Q: What is the ML-estimated highest optical phonon frequency of Ba3Cu2.97Cd0.03Sc4O12?
A: 656 cm⁻¹.
SnSiS datasheet
ML-estimated highest phonon frequency (typ.): 350 cm^-1
For SmZrSc₉S₉, the room-temperature ML-estimated highest Raman-active frequency is 379 cm⁻¹.
Hint: Tl₀.₄Cs₁.₆PdCl₄ (P4/mmm) has an ML-estimated highest phonon frequency of 323 cm⁻¹.
Datasheet — EuFe3(RhO3)4
ML-estimated highest phonon frequency ........ 645 cm^-1
The ML-estimated highest phonon frequency of SmPSe₄ is roughly 482 cm⁻¹.
Recall that the ML-estimated highest optical phonon frequency of GdGe₃Pt is 240 cm⁻¹.
Right, the ML-estimated highest optical phonon frequency of Ge₀.₈Sn₀.₂S (Pnma) is 320 cm⁻¹.
For Zr0.08Hf0.92C0.98, the room-temperature ML-estimated highest phonon frequency is 560 cm⁻¹.